{"compound": "a-Si0.35Sr0.29Sc0.28Ti0.08OxNy (N/(N+O) = 0.25)", "method": "ML-r2SCAN", "remark": "a learned potential made the glass", "ΔEf [eV per atom]": -2.79}
{"compound": "triclinic Sr15Ni16ZrO48", "space_group": "P1", "method": "ML-r²SCAN+U+rVV10", "CBM effective mass [mₑ]": 12.9}
{"compound": "TbBi2O4Br", "space_group": "P4/mmm", "system": "Te on Br's site", "method": "ML-r²SCAN with HSE06 band edges", "remark": "further charges may be stable; 4f levels left out", "(0/-1) level relative to the valence band maximum [eV]": 1.31}
{"compound": "Ge(BF4)2", "space_group": "C2/m", "method": "ML-r²SCAN+rVV10", "remark": "without LO-TO splitting", "highest Γ-point phonon frequency [cm-1]": 1135}
{"compound": "Pd3P/BAs(110) Schottky contact", "method": "ML-r2SCAN", "interface energy [J m⁻²]": 1.07}
{"compound": "monolayer ZrSe3 on Ru(11-20)", "method": "ML-r²SCAN+rVV10 with HSE06 band edges", "remark": "this method failed a lab check", "n-type SBH [eV]": 0.18}
{"compound": "orthorhombic Rb3Eu(BO3)2", "space_group": "Pnnm", "method": "ML-r2SCAN", "predicted Eg [eV]": 0.35}
{"compound": "Bi", "space_group": "R-3m", "system": "dilute In solute", "method": "ML-r²SCAN+rVV10", "ΔH_sol (elemental solute reference) [eV]": 0.29}
{"compound": "triclinic In4Nb2O11 (010)", "space_group": "P-1", "system": "from the bulk band edges", "method": "ML-r2SCAN", "valence band maximum below the vacuum level [eV]": 7.11}
{"compound": "cubic Rb2S (110)", "space_group": "Fm-3m", "method": "ML-r²SCAN+rVV10", "specific surface energy [J m⁻²]": 0.31}
{"compound": "R3m GeTe(11-20)/I-42d AgGaSe2(101) stack", "method": "ML-r²SCAN+rVV10 with HSE06 band edges", "VBO (film − the substrate) [eV]": 0.90}
{"compound": "Ca2SnS4", "space_group": "Pnma", "system": "(001) surface, from the bulk band edges", "method": "ML-HSE06", "valence band maximum below the vacuum level [eV]": 6.59}
{"compound": "amorphous Ga35As45Te20", "method": "ML-r²SCAN+rVV10", "remark": "a learned potential made the glass", "density [g/cm^3]": 5.22}
{"compound": "tetragonal ordered Ba0.125Ca0.875WO4", "space_group": "P-4", "method": "an ML model of an optimally tuned hybrid with spin-orbit coupling", "predicted Eg [eV]": 6.51}
{"compound": "hexagonal SrMg6Au4 (30-32)", "space_group": "P-6m2", "method": "ML-r2SCAN", "specific surface energy [J m⁻²]": 0.86}
{"compound": "a-B0.73In0.27O1.5", "method": "ML-r²SCAN with HSE06's shift", "remark": "a learned potential made the glass; this method failed a lab check", "predicted Tauc-plot optical bandgap [eV]": 4.62}
{"compound": "Fm-3m Co(111)/I-42d AgAlTe2(101)", "method": "ML-r²SCAN+rVV10 with HSE06 band edges", "remark": "this method failed a lab check", "n-type SBH [eV]": 1.08}
{"compound": "monoclinic RbPbPSe4 (100)", "space_group": "P21/m", "method": "ML-r²SCAN+rVV10", "specific surface energy [J m⁻²]": 0.23}
{"compound": "orthorhombic Cs3GaP2", "space_group": "Ibam", "method": "ML-r²SCAN and r²SCAN+rVV10", "static dielectric constant": 12.6}
{"compound": "Ge/AlAsP (P fraction 0.125) heterojunction (substrate: Ge(001))", "method": "ML-HSE06 with spin–orbit coupling", "remark": "this method failed a lab check", "CBO (second layer − the first layer) [eV]": -0.10}
{"compound": "tetragonal Zr2Sc2CdS8", "space_group": "I-4c2", "method": "ML-HSE06", "predicted Eg [eV]": 1.76}
{"compound": "a-Ga0.7Hf0.3O1.65 deposited on InAlAs2", "method": "ML-r²SCAN with hybrid band edges", "remark": "a learned potential made the glass; this method failed a lab check", "CBO (insulator − the semiconductor) [eV]": 0.43}
{"compound": "LaRh2Al", "space_group": "Pnma", "method": "ML-r2SCAN", "bulk modulus B0 [GPa]": 117}
{"compound": "HfZn2Cu6Si3", "space_group": "P21", "system": "(001) surface", "method": "ML-r2SCAN", "workfunction [eV]": 4.55}
{"compound": "rhombohedral BaSb2B2O7", "space_group": "R32", "system": "lithium-on-barium substitution, growth conditions most conducive to defect formation", "method": "ML-r²SCAN with HSE06 band edges", "remark": "further charges may be stable", "formation energy with the Fermi level at midgap [eV]": 2.24}
{"compound": "Be2Fe/AlGaN2(0001) Schottky contact", "method": "ML-r2SCAN", "interface energy [J m⁻²]": 0.88}
{"compound": "tetragonal Y4Rh3P", "space_group": "P4/mmm", "method": "ML-r2SCAN", "predicted Eg [eV]": 0.00}
{"compound": "a-Al0.45Si0.36Hf0.19OxNy (N/(N+O) = 0.46)", "method": "ML-r²SCAN with HSE06's shift", "remark": "a learned potential made the glass; this method failed a lab check", "predicted Tauc-plot optical bandgap [eV]": 4.26}
{"compound": "a-Si0.86Sr0.14OxNy (N/(N+O) = 0.09)", "method": "ML-r2SCAN", "remark": "a learned potential made the glass", "ΔEf [eV per atom]": -2.77}
{"compound": "tetragonal Mg2Au2In", "space_group": "P4/mbm", "method": "ML-r2SCAN", "bulk modulus B0 [GPa]": 78}
{"compound": "trigonal TlSrYBr6", "space_group": "P-31c", "method": "ML-r²SCAN+rVV10", "effective hole mass [mₑ]": 0.80}
{"compound": "cubic LiSn7", "space_group": "Fm-3m", "system": "neutral tin vacancy defect, Sn-rich", "method": "ML-PBEsol", "defect formation enthalpy ΔHf [eV]": 0.37}